{"compound": "BiZnS2", "space_group": "P3121", "method": "ML-r2SCAN", "high-frequency dielectric constant ε∞ (r2SCAN)": 10}
{"compound": "NpPb₃Li₂S₆", "space_group": "P1", "method": "ML-r2SCAN", "high-frequency dielectric constant ε∞ (r2SCAN)": 8}
{"compound": "InLa3O6", "space_group": "C2", "method": "ML-r²SCANh", "high-frequency relative permittivity": 3.9}
{"compound": "TiCaCl₆", "space_group": "P-31m", "method": "ML-PBE0", "high-frequency relative permittivity": 3.2}
{"compound": "Ti₂GeO₆", "space_group": "P4₂/mnm", "method": "ML-r2SCAN", "high-frequency dielectric constant ε∞ (r2SCAN)": 5.9}
{"compound": "ZnMnHf₂O₆", "space_group": "I-42m", "method": "ML-HSE06, on the structure from r²SCAN+U", "high-frequency relative permittivity": 3.9}
{"compound": "Fe2SeO4", "space_group": "Fd-3m", "method": "ML-HSE06, on the structure from r²SCAN+U", "high-frequency relative permittivity": 4.6}
{"compound": "Ba₄SbBr₅", "space_group": "Immm", "method": "ML-HSEsol", "high-frequency relative permittivity": 3.9}
{"compound": "Li8Mn3Ti4O15", "space_group": "Cm", "method": "ML-r²SCAN+U and HSE06", "high-frequency relative permittivity": 4.3}
{"compound": "AgH₁₄C₁₃N₂O₄", "space_group": "P2₁", "method": "ML-r2SCAN", "high-frequency dielectric constant ε∞ (r2SCAN)": 3.0}
{"compound": "Be₂NCl", "space_group": "P6₃/mmc", "method": "ML-r2SCAN", "high-frequency dielectric constant ε∞ (r2SCAN)": 3.5}
{"compound": "C₁₂H₁₈N₆O", "space_group": "C2/c", "method": "ML-r2SCAN", "high-frequency relative permittivity": 2.7}
{"compound": "LaSiNbO6", "space_group": "P312", "method": "ML-PBE0", "high-frequency relative permittivity": 3.9}
{"compound": "TiHf₂Te₆O₁₈", "space_group": "P2₁/c", "method": "ML-r2SCAN", "high-frequency relative permittivity": 4.5}
{"compound": "cobaltous iodide (CoI₂)", "space_group": "P-3m1", "method": "ML-r²SCAN+U+rVV10 and PBEsol+U", "high-frequency relative permittivity": 6.0}
{"compound": "Ag5Fe2F12", "space_group": "C2/m", "method": "ML-HSE06", "high-frequency relative permittivity": 3.1}
{"compound": "RbAsSe₅", "space_group": "P2₁/c", "method": "ML-r²SCANh", "high-frequency relative permittivity": 5.8}
{"compound": "Zn₄B₆O₁₂S", "space_group": "I-43m", "method": "ML-HSE06", "high-frequency relative permittivity": 3.2}
{"compound": "Al₂Ca₂BaN₄", "space_group": "C2", "method": "ML-r2SCAN", "high-frequency dielectric constant ε∞ (r2SCAN)": 5.4}
{"compound": "strontium tetrafluoroborate (Sr(BF₄)₂)", "space_group": "P-4n2", "method": "ML-r2SCAN", "high-frequency relative permittivity": 1.9}
{"compound": "Y₂Rb₃Cs₃F₁₂", "space_group": "P6₃", "method": "ML-r2SCAN", "high-frequency dielectric constant ε∞ (r2SCAN)": 2.1}
{"compound": "CaMgCr4P4O16", "space_group": "P-1", "method": "ML-HSE06", "high-frequency relative permittivity": 3.0}
{"compound": "La24Sb2O41", "space_group": "P222", "method": "ML-r2SCAN", "high-frequency relative permittivity": 4.1}
{"compound": "Zn₃RaO₄", "space_group": "P-62c", "method": "ML-HSE06", "high-frequency relative permittivity": 3.8}
{"compound": "Al6Bi10Pb2Se3S3O14", "space_group": "Cm", "method": "ML-r2SCAN", "high-frequency relative permittivity": 9}
{"compound": "Cd₂Na₄Te₂SeS", "space_group": "Cm", "method": "ML-r2SCAN", "high-frequency relative permittivity": 5.0}
{"compound": "C₄H₁₁Br₂N", "space_group": "Pnma", "method": "ML-HSE06", "high-frequency relative permittivity": 2.7}
{"compound": "SrAs2O6", "space_group": "P-31m", "method": "ML-r2SCAN", "high-frequency dielectric constant ε∞ (r2SCAN)": 3.2}
{"compound": "copper(II) tantalate (CuTa₂O₆)", "space_group": "Pbcn", "method": "ML-HSE06", "high-frequency relative permittivity": 4.7}
{"compound": "Pb₃PtSr₄O₁₂", "space_group": "P-1", "method": "ML-r2SCAN", "high-frequency relative permittivity": 6.7}
{"compound": "Si₃Se₂S₂", "space_group": "P2₁", "method": "ML-r2SCAN", "high-frequency dielectric constant ε∞ (r2SCAN)": 5.3}
{"compound": "Ru₂CdCa₆Cl₆O₁₀", "space_group": "P-1", "method": "ML-HSE06", "high-frequency relative permittivity": 3.7}